# Predictions of a model fitted to DFT for materials that may not exist (not simulated directly)

Compound, Symmetry, System, Functional, Remark, Result
Na3Ca3InP4, P63mc, at 300 K, ML-r2SCAN, -, lattice contribution to thermal conductivity in the isotopically pure limit 1.20 W/mK
AuCrF6, P312, -, ML-r2SCAN, -, electron band mass 2.73 m0
WMn2NiO6, R3, -, ML-r2SCAN+U, -, predicted electronic band gap 2.22 eV
Bi5Ba8As, I-4, -, ML-PBEsol, -, predicted electronic band gap 0.00 eV
Be3B14, R3m, (0001) surface, ML-r2SCAN, -, workfunction 4.99 eV
Ni2Mg14N3, P-3m1, -, ML-r2SCAN, -, predicted electronic band gap 0.00 eV
Hf2Si4Ni3Ru3, C2/m, (100) facet, ML-RPBE, -, energy of adsorption of OH (GGA-RPBE) -1.30 eV
Ga4Ge3O12, C2/m, -, ML-r2SCAN, -, electronic contribution to the dielectric constant 3.73
CeLiCsO3, Cmcm, -, ML-r2SCAN, -, mh* 3.4 m0
AlSr2Ge3, Pnma, "Vac(Al)^0, aluminum chemical potential at its upper limit", ML-r2SCAN, -, formation energy E_f 1.39 eV
Cu2Al2TeS3, C2, interstitial H, "an ML model of the study of a defect (r2SCAN, against HSE06's band edges, with one trapped carrier's self-interaction removed)", further charges may be stable, "defect formation energy E_f (EF at midgap, most favorable chemical potentials) 1.65 eV"
Zr3Si, Pnma, "Vac(Zr)^0, zirconium chemical potential at its upper limit", ML-r2SCAN, -, formation energy E_f 2.82 eV
BaPbCr2O5, Pnma, -, ML-r2SCAN+U, -, mh* 6.8 m0
InY3O6, R-3, Mg(Y), ML-r2SCAN with HSE06 band edges, further charges may be stable, acceptor level (0/1-) above Ev 1.22 eV
BiMgSeI3, P3m1, -, ML-r2SCAN+rVV10, -, mh* 1.34 m0
YSn3 on 6H-SiC(000-1), -, -, ML-r2SCAN, -, specific interfacial energy 1.26 J/m^2
MgCa2As2, Cmc21, Li(Ca), ML-HSE06, further charges may be stable, acceptor level (0/1-) above Ev 0.04 eV
MgLaON, Pca21, -, ML-r2SCAN, -, electron band mass 0.82 m0
bilayer VOBr2, -, -, ML-r2SCAN+rVV10, this method failed a lab check, ideal work of separation 0.235 J/m^2
Fe3In5, R-3, -, ML-r2SCAN, -, predicted electronic band gap 0.00 eV
WSe2, R3m, "interstitial Se diffusion, path: the easiest", ML-HSE06 on a learned potential's paths, -, barrier height for migration 0.30 eV
Na(110)/TiAl-terminated antiperovskite-type Ti3AlN(001) interface, -, -, ML-r2SCAN+rVV10, this method failed a lab check, work of separation W_sep 0.99 J/m^2
"PbTi0.75Zr0.25O3/CaZrO3 heterostructure, (001) orientation, at the in-plane lattice constant of BaTiO3", -, -, an ML model of a dielectric-dependent hybrid+SOC, this method failed a lab check, conduction band step from the first layer to the second layer 2.28 eV
MgSiN2, Pmc21, "Vac(N)^0, nitrogen chemical potential at its upper limit", ML-r2SCAN, -, formation energy E_f 5.20 eV
"Ti3Au on Si(001), with interfacial Cl", -, -, ML-r2SCAN, -, specific interfacial energy -0.01 J/m^2
Ir7GaTiSc, P-3, -, ML-r2SCAN, -, K0 280 GPa
non-crystalline (HfO2)0.893(ZrO2)0.091(Al2O3)0.015, -, -, ML-r2SCAN with HSE06's shift, a learned potential made the glass; this method failed a lab check, predicted Eg (Tauc) 5.39 eV
ZnMg2Se2S, Cmc21, "Ti(Mg), at the allowed chemical potentials that minimize its formation energy", ML-r2SCAN with HSE06 band edges, further charges may be stable, defect formation energy at mid-gap 0.84 eV
WSr3NaSi8N16, P-6m2, (0001) facet, an ML model of the study of adsorption in HSE06 (starting from r2SCAN's structures), -, O adsorption energy (HSE06) 0.80 eV
Ni4SbAs3S16, P-1, -, ML-r2SCAN+rVV10 and PBEsol+U, -, electronic contribution to the dielectric constant 10.8
B4Se3, Pnnm, -, ML-r2SCAN and r2SCAN+rVV10, -, static relative permittivity 7.6
TaCu3Te4, P-43m, -, ML-r2SCAN, -, electronic dielectric permittivity εel (r2SCAN meta-GGA) 8.6